Surrogate-model predictions

## GeSe(100)/KErTe2(0001) interface
ML-r²SCAN+rVV10 results
work of separation: 0.32 J/m²

## α-W(110)/VRh3(111) interface
ML-r²SCAN+rVV10 results
work of separation: 5.58 J/m²

## Cu(111)/InSe(0001) (P63/mmc) interface
ML-r²SCAN+rVV10 results
remark: this method failed a lab check: work of separation
work of separation: 0.8 J/m²

## NbP(101)/Tb2O2Te(103) interface
ML-r²SCAN+rVV10 results
remark: this method failed a lab check: work of separation
work of separation: 1.34 J/m²

## Cu3Al(100)/CrSb(10-10) interface
ML-r²SCAN+rVV10 results
work of separation: 1.72 J/m²

## Cu3Au(111)/BaMg2Sb2(0001) interface
ML-r²SCAN+rVV10 results
remark: this method failed a lab check: work of separation
work of separation: 1.53 J/m²

## Tm(0001)/Ti3AlC2(0001) interface
ML-r²SCAN+rVV10 results
work of separation: 3.26 J/m²

## NdMg2(110)/TiNiSn(110) interface
ML-r²SCAN+rVV10 results
remark: this method failed a lab check: work of separation
work of separation: 2.69 J/m²

## Fm-3m Cu(100) on Pm-3m YMg(100)
ML-r²SCAN+rVV10 results
work of separation: 2.63 J/m²

## Pm-3m ScRh3(111) on P-3m1 Ho2O2Se(0001)
ML-r²SCAN+rVV10 results
remark: this method failed a lab check: work of separation
work of separation: 1.83 J/m²

## ScB2(0001)/Ru2Si(100) interface
ML-r²SCAN+rVV10 results
work of separation: 5.75 J/m²

## KPrO2(10-14)/Bi2TeO6(010) interface
ML-r²SCAN+rVV10 results
work of separation: 1.54 J/m²

## TiRu(111)/Na2Te(111) interface
ML-r²SCAN+rVV10 results
remark: this method failed a lab check: work of separation
work of separation: 1.09 J/m²

## TaAs(103)/Ti(10-10) interface
ML-r²SCAN+rVV10 results
work of separation: 3.69 J/m²

## Ti(0001)/Pd3S(111) interface
ML-r²SCAN+rVV10 results
work of separation: 4.63 J/m²

## MnPd(110)/LaZn5(10-10) interface
ML-r²SCAN+rVV10 results
work of separation: 2.9 J/m²

## CrB(010)/NaRhO2(10-14) interface
ML-r²SCAN+rVV10 results
remark: this method failed a lab check: work of separation
work of separation: 2.9 J/m²

## Ta2C(01-11)/Ti3Al(20-21) interface
ML-r²SCAN+rVV10 results
work of separation: 4.25 J/m²

## CsICl2(01-12)/ZnSiAs2(101) interface
ML-r²SCAN+rVV10 results
work of separation: 0.47 J/m²

## BaAg2(011)/BP(110) interface
ML-r²SCAN+rVV10 results
remark: this method failed a lab check: work of separation
work of separation: 1.26 J/m²

## Li(111)/ThCl4(100) interface
ML-r²SCAN+rVV10 results
remark: this method failed a lab check: work of separation
work of separation: 0.64 J/m²

## I41/amd Sn(100) on I41/amd ThCl4(101)
ML-r²SCAN+rVV10 results
remark: this method failed a lab check: work of separation
work of separation: 0.22 J/m²

## CrB4(001)/V3B2(100) interface
ML-r²SCAN+rVV10 results
work of separation: 5.69 J/m²

## Zr5Ge3(10-10)/GaF3(10-14) interface
ML-r²SCAN+rVV10 results
remark: this method failed a lab check: work of separation
work of separation: 2.76 J/m²

## Fm-3m Ca(111) on Immm Rb2PtS2(011)
ML-r²SCAN+rVV10 results
remark: this method failed a lab check: work of separation
work of separation: 0.6 J/m²

## P42/mnm CrO2(100) on P63/mmc NbSe2(0001)
ML-r²SCAN+rVV10 results
work of separation: 0.73 J/m²

## CoSn(10-10)/Ti2InN(0001) interface
ML-r²SCAN+rVV10 results
work of separation: 4.38 J/m²

## YIr2(110)/La2Hf2O7(110) interface
ML-r²SCAN+rVV10 results
remark: this method failed a lab check: work of separation
work of separation: 1.25 J/m²

## Pd3Sn(111)/Au(111) interface
ML-r²SCAN+rVV10 results
work of separation: 2.69 J/m²

## Ti2N(210)/La10Si8O3(10-10) interface
ML-r²SCAN+rVV10 results
work of separation: 2.62 J/m²

## LaZn(111)/YNiBi(100) interface
ML-r²SCAN+rVV10 results
remark: this method failed a lab check: work of separation
work of separation: 1.91 J/m²

## Ni2B(101)/LiF(100) interface
ML-r²SCAN+rVV10 results
remark: this method failed a lab check: work of separation
work of separation: 0.49 J/m²